Surrogate-model predictions

Task: estimate the ML-r2SCAN+rVV10 result for the titanium monosilicide (001)–palladium(111) interface (remark: this method has passed no lab check, and failed one on pairs that react).
Answer: work of separation W_sep 4.19 J/m^2

Task: estimate the ML-r2SCAN+rVV10 result for the α-Pt2Si(100)/trigonal CaZn2P2(10-11) interface (remark: this method failed a lab check: work of separation).
Answer: work of separation W_sep 1.58 J/m^2

Q: What does ML-r2SCAN+rVV10 give for the bcc radium(110)/tetragonal lanthanum oxyfluoride (101) interface (remark: this method failed a lab check: work of separation)?
A: The work of separation W_sep is 0.55 J/m^2.

Q: What does ML-r2SCAN+rVV10 give for the WC-type molybdenum phosphide (0001)/monoclinic Pd5B2(100) interface?
A: The work of separation W_sep is 4.47 J/m^2.